These calculated values have been blurred a little, so none is exact.

This section concerns Li as an interstitial at the interface of GaP on Si(001) (0.84×10¹⁴ per cm²), whose segregation energy (from the interior of GaP) in approximate r2SCAN is -0.41 eV.
Question: For N substituting for Ge or Si at the interface of Ge grown on Si0.25Ge0.75(001) (at a coverage of 1.59 × 10¹⁴ atoms cm⁻²) (remark: another sort of site lies lower; the alloy is an ordered stand-in), what is the segregation energy (from the interior of Si0.25Ge0.75) in approximate r2SCAN? Answer: about 0.03 eV.
The approximate r2SCAN result for the segregation energy (from the interior of Si) of Se in place of Si at the interface of GaP on Si(001) (1.69×10¹⁴ per cm²) is -0.15 eV.
For Te substituting for As or P at the In0.5Ga0.5As/InP(001) interface (at a coverage of 1.43 × 10¹⁴ atoms cm⁻²), approximate HSE06 gives the segregation energy (from the interior of InP) as -0.17 eV.
Estimated segregation energy (from the interior of Si) for the Si-on-Si0.75Ge0.25(001) heterojunction with Sb incorporated on an interfacial Ge or Si lattice site (at a coverage of 1.66 × 10¹⁴ atoms cm⁻²) (remark: the alloy is an ordered stand-in) (approximate r2SCAN): -0.1 eV.
According to approximate r2SCAN, the segregation energy (from the interior of Al0.5Ga0.5As) for F as an interstitial at the interface of Al0.5Ga0.5As on GaAs(001) (0.78×10¹⁴ per cm²) equals -0.09 eV.
When an interfacial C_Ge or C_Si defect in the Ge/Si(001) heterostructure (at a coverage of 1.69 × 10¹⁴ atoms cm⁻²) is treated with approximate r2SCAN, the segregation energy (from the interior of Si) is about -0.07 eV.
In approximate HSE06, the segregation energy (from the interior of Ge) associated with substitutional Tl on the Ge site at the GaAs/Ge(001) interface (at a coverage of 1.55 × 10¹⁴ atoms cm⁻²) is -0.59 eV.
According to approximate HSE06, the segregation energy (from the interior of Ge) for F as an interstitial at the interface of GaAs on Ge(110) (1.46×10¹⁴ per cm²) equals about -0.3 eV.
The approximate r2SCAN data give the segregation energy (from the interior of Si) for Sb_Ge or Sb_Si at the Si0.75Ge0.25/Si(001) interface (at a coverage of 1.69 × 10¹⁴ atoms cm⁻²) (remark: the alloy is an ordered stand-in) as about -0.09 eV.
If you need the segregation energy (from the interior of InP) for interstitial F at the In0.5Ga0.5As/InP(001) interface (at a coverage of 1.43 × 10¹⁴ atoms cm⁻²), approximate HSE06 gives -0.2 eV.
System: an interfacial Be impurity occupying the Al, Ga or In site in the In0.5Al0.5P-on-In0.5Ga0.5P(001) heterostructure (at a coverage of 1.55 × 10¹⁴ atoms cm⁻²); functional: approximate HSE06; segregation energy (from the interior of In0.5Al0.5P): about -0.22 eV.
Using approximate HSE06, we find that the segregation energy (from the interior of In0.5Al0.5P) for interstitial F at the In0.5Al0.5P/In0.5Ga0.5P(001) interface (at a coverage of 1.55 × 10¹⁴ atoms cm⁻²) is -0.06 eV.
Turning to B_Ge or B_Si at the Si0.5Ge0.5/Si(111) interface (at a coverage of 1.95 × 10¹⁴ atoms cm⁻²) (remark: the alloy is an ordered stand-in), the approximate r2SCAN segregation energy (from the interior of Si0.5Ge0.5) amounts to about 0.10 eV.
This section concerns Zn in place of Ge at the interface of GaAs on Ge(110) (1.46×10¹⁴ per cm²), whose segregation energy (from the interior of Ge) in approximate r2SCAN is -0.1 eV.
This section concerns Te in place of Ge or Si at the interface of Si0.75Ge0.25 on Si(001) (1.69×10¹⁴ per cm²) (remark: the alloy is an ordered stand-in), whose segregation energy (from the interior of Si0.75Ge0.25) in approximate r2SCAN is 0.00 eV.
